Estimates, from a fitted model

# ML-estimated highest Γ-point phonon frequency [cm⁻¹]; ML-estimated characteristic Debye temperature [kelvins]; ML-estimated average volume per atom [Å³]; ML-estimated enthalpy of formation ΔH_f [eV per atom]; ML-estimated melting point [kelvin]
NaPSe₂: 400 200 25 -0.60 710
YCr₃S₁₂B₄: 864 370 17.9 -0.88 1300
S₂SeSnZn: 359 230 24 -0.66 1100
Mn₀.₉₂O₀.₀₈Br₂: 275 160 27 -1.20 860
Ca(NH₃)₂Br₂ [Pnma, #62]: 2688 280 13.6 -0.89 650
LuAl₃B₄O₁₂: 1367 710 8.9 -3.16 1600
Sr₂MnCrO₆: 749 490 11.5 -2.62 1900
Rb₂PtBr₆: 238 120 32 -1.19 800